Surrogate-model predictions for known or invented materials (not simulated directly).

We ran ML-DFT (r2SCAN) on La2GaGe3 (Fmmm) and found that its predicted E_g is 0.00 eV.